# Learned estimates of DFT results for possibly hypothetical materials (not simulated directly)

With ML-r²SCAN+rVV10 with HSE06 band edges, we obtain for 4H SiC (0001)B deposited on FeSi (110) [P2_13], lattice match 2 a valence band offset of the film with respect to the substrate of -1.06 eV.
Calculations on MoS2 (0001) [P6_3/mmc] deposited on Bi2GeO5 (100) [Cmc2_1] with ML-r²SCAN+rVV10 with HSE06 band edges yield a valence band offset of the film with respect to the substrate of 2.07 eV.
With ML-r²SCAN+rVV10 with HSE06 band edges, we obtain for InGaSb2 (100) [P-4m2] [zincblende (110)] deposited on Mg3NF3 (100) [Pm-3m] a valence band offset of the film with respect to the substrate of 2.76 eV.
Calculations on GaS (0001) [P6_3/mmc] deposited on GaAs (111)A [F-43m], lattice match 2 with ML-r²SCAN+rVV10 with HSE06 band edges yield a valence band offset of the film with respect to the substrate of -1.77 eV.
Calculations on MgAl2O4 (110) [Fd-3m] deposited on ZnSnP2 (110) [I-42d] with ML-r²SCAN+rVV10 with HSE06 band edges yield a valence band offset of the film with respect to the substrate of -3.40 eV.
Calculations on Ag2ZnSnS4 (001) [I-42m] deposited on Sr2Sn (100) [Pnma] with ML-r²SCAN+rVV10 with HSE06 band edges yield a valence band offset of the film with respect to the substrate of -1.34 eV.
Calculations on R-3m BaNiF6(10-10) on I41/a AgTcO4(112) with ML-r²SCAN+rVV10 with HSE06 band edges yield a valence band offset of the film with respect to the substrate of -2.50 eV.
With ML-r²SCAN+rVV10 with HSE06 band edges, we obtain for Ca3PN (110) [Pm-3m] deposited on SrO2 (001) [I4/mmm] a valence band offset of the film with respect to the substrate of 3.62 eV.
With ML-r²SCAN+rVV10 with HSE06 band edges, we obtain for P-3m1 HfS2(0001) on I4/mmm K2HgO2(001) a valence band offset of the film with respect to the substrate of -0.88 eV.
Calculations on Ca5P3O12F (11-20) [P6_3/m] deposited on AgScO2 (01-12) [R-3m] with ML-r²SCAN+rVV10 with HSE06 band edges yield a valence band offset of the film with respect to the substrate of -1.88 eV.
With ML-r²SCAN+rVV10 with HSE06 band edges, we obtain for HgCdTe2 (100) [P-4m2] [zincblende (110)] deposited on CuAlTe2 (110) [I-42d], lattice match 2 a valence band offset of the film with respect to the substrate of -0.07 eV.
With ML-r²SCAN+rVV10 with HSE06 band edges, we obtain for P4/nmm BaHBr(001) on R-3c AlF3(11-20) a valence band offset of the film with respect to the substrate of 6.32 eV.
Calculations on Fm-3m BaF2(110) on F-43m InP(100), fit 2 with ML-r²SCAN+rVV10 with HSE06 band edges yield a valence band offset of the film with respect to the substrate of -5.04 eV.
Calculations on BaZrN2 (001) [P4/nmm] deposited on BaZnF4 (010) [Cmc2_1] with ML-r²SCAN+rVV10 with HSE06 band edges yield a valence band offset of the film with respect to the substrate of 5.61 eV.
With ML-r²SCAN+rVV10 with HSE06 band edges, we obtain for R-3m Bi2Te2Se(0001) on Pmmm KAuO2(011) a valence band offset of the film with respect to the substrate of 0.86 eV.
With ML-r²SCAN+rVV10 with HSE06 band edges, we obtain for Pm-3m LaAlO3(110) on P42/mnm FeF2(101) a valence band offset of the film with respect to the substrate of -1.67 eV.
Calculations on MgTi2O5 (001) [Cmcm] deposited on BP (111)B [F-43m] with ML-r²SCAN+rVV10 with HSE06 band edges yield a valence band offset of the film with respect to the substrate of -3.36 eV.
Calculations on LiO (0001) [P6_3/mmc] deposited on Mg2Sn (111) [Fm-3m] with ML-r²SCAN+rVV10 with HSE06 band edges yield a valence band offset of the film with respect to the substrate of -2.33 eV.
Calculations on Cs2P3 (111) [Fmmm] deposited on Cs2SnCl6 (110) [Fm-3m] with ML-r²SCAN+rVV10 with HSE06 band edges yield a valence band offset of the film with respect to the substrate of 3.55 eV.
Calculations on GaAs (100) [F-43m] deposited on AgInSe2 (110) [I-42d] with ML-r²SCAN+rVV10 with HSE06 band edges yield a valence band offset of the film with respect to the substrate of 0.53 eV.
Calculations on Lu2SiO5 (20-1) [C2/c] deposited on AlN (10-10) [P6_3mc] with ML-r²SCAN+rVV10 with HSE06 band edges yield a valence band offset of the film with respect to the substrate of -1.26 eV.
Calculations on I41/amd ThCl4(001) on Fm-3m PbS(100) with ML-r²SCAN+rVV10 with HSE06 band edges yield a valence band offset of the film with respect to the substrate of -3.28 eV.
Calculations on FeSi (110) [P2_13] deposited on Te4O9 (0001) [R-3] with ML-r²SCAN+rVV10 with HSE06 band edges yield a valence band offset of the film with respect to the substrate of 2.20 eV.
Calculations on CuAlSe2 (103) [I-42d] deposited on GeTe (111) [Fm-3m] with ML-r²SCAN+rVV10 with HSE06 band edges yield a valence band offset of the film with respect to the substrate of -1.07 eV.
Calculations on InP (110) [F-43m] deposited on CuGaSe2 (110) [I-42d] with ML-r²SCAN+rVV10 with HSE06 band edges yield a valence band offset of the film with respect to the substrate of -0.22 eV.
With ML-r²SCAN+rVV10 with HSE06 band edges, we obtain for MgTe2 (100) [Pa-3] deposited on AlGaN2 (010) [Pmc2_1] [wurtzite (10-10)] a valence band offset of the film with respect to the substrate of 1.97 eV.
With ML-r²SCAN+rVV10 with HSE06 band edges, we obtain for Ag2ZnSnS4 (001) [I-42m] deposited on Nb2Se9 (001) [P-1] a valence band offset of the film with respect to the substrate of 0.26 eV.
Calculations on SnS2 (0001) [P-3m1] deposited on CdS (0001)A [P6_3mc] with ML-r²SCAN+rVV10 with HSE06 band edges yield a valence band offset of the film with respect to the substrate of -1.28 eV.
With ML-r²SCAN+rVV10 with HSE06 band edges, we obtain for BN (110) [F-43m] deposited on La2SiO5 (010) [P2_1/c] a valence band offset of the film with respect to the substrate of 0.65 eV.
With ML-r²SCAN+rVV10 with HSE06 band edges, we obtain for SrMg2Bi2 (0001) [P-3m1] deposited on SrBi2O4 (100) [C2/m], lattice match 2 a valence band offset of the film with respect to the substrate of 3.25 eV.
Calculations on P41212 SiO2(101) on I-42d CuAlS2(101) with ML-r²SCAN+rVV10 with HSE06 band edges yield a valence band offset of the film with respect to the substrate of -3.48 eV.
With ML-r²SCAN+rVV10 with HSE06 band edges, we obtain for InGaSb2 (001) [P-4m2] [zincblende (100)] deposited on Hf2N2S (0001) [P-3m1], lattice match 2 a valence band offset of the film with respect to the substrate of 1.70 eV.